Machine-learning estimates for materials that may not exist (not simulated directly).

According to ML-r2SCAN+rVV10, TlSbCl6 (space group C2/c) has a mean electron mass of 1.70 electron masses.
According to ML-r²SCAN, cesium tetrafluoroaurate (space group I4/mcm) has a mean electron mass of 6.5 electron masses.
According to ML-r²SCAN, CsYTiCl2O7 (space group P21/c) has a mean electron mass of 4.8 electron masses.
At the ML-r2SCAN+U level, Sr2GaSbO6 (space group P21/c) shows a mean electron mass of 0.32 electron masses.
According to ML-r2SCAN+rVV10, ZnFr4P2 (space group R-3m) has a mean electron mass of 0.243 electron masses.
According to ML-r²SCAN, InSc3K3H9O12 (space group P2_12_12_1) has a mean electron mass of 0.69 electron masses.
According to ML-r2SCAN+rVV10, C13H11I7O3 (space group P2/c) has a mean electron mass of 3.2 electron masses.
At the ML-r2SCAN+rVV10 level, Mn2RaAs2 (space group I4/mmm) shows a mean electron mass of 0.46 electron masses.
At the ML-r2SCAN+rVV10 level, ZnMgBa4Te2O12 (space group R-3m) shows a mean electron mass of 0.37 electron masses.
According to ML-r²SCAN, K6Ti3SiO10 (space group C2/c) has a mean electron mass of 4.0 electron masses.
At the ML-r²SCAN level, Cs2RbBa6Ac3F24 (space group P-1) shows a mean electron mass of 0.57 electron masses.
According to ML-r2SCAN+U, CoBe3O4 (space group R3m) has a mean electron mass of 8.3 electron masses.
At the ML-r²SCAN level, La2UO6 (space group Immm) shows a mean electron mass of 4.5 electron masses.
According to ML-r2SCAN+rVV10, Tl2TbNa8Br3Cl10 (space group R-3) has a mean electron mass of 1.65 electron masses.
At the ML-r2SCAN+U level, CdMg2Sr3B12O24 (space group Cmc2_1) shows a mean electron mass of 0.66 electron masses.
At the ML-r²SCAN level, PbHgSn4Ca6Sr3 (space group R3m) shows a mean electron mass of 0.46 electron masses.
At the ML-r2SCAN+rVV10 level, TlAgI2 (space group I4/mcm) shows a mean electron mass of 0.36 electron masses.
At the ML-r2SCAN+rVV10 level, C9H7BrO2 (space group P2_1) shows a mean electron mass of 6.2 electron masses.
According to ML-r2SCAN+rVV10, RbBiSe2 (space group Cc) has a mean electron mass of 0.46 electron masses.
At the ML-r²SCAN level, CsPbInF6 (space group Imma) shows a mean electron mass of 1.01 electron masses.
According to ML-r²SCAN, Co4Al9Y3O24 (space group C2/m) has a mean electron mass of 4.9 electron masses.
At the ML-r2SCAN+rVV10 level, TlCo3S5 (space group C2) shows a mean electron mass of 1.87 electron masses.
At the ML-r2SCAN+U level, CrCa2SbO6 (space group Fm-3m) shows a mean electron mass of 0.68 electron masses.
According to ML-r2SCAN+U+rVV10, Mo2Rb3Br9 (space group P6_3/mmc) has a mean electron mass of 2.26 electron masses.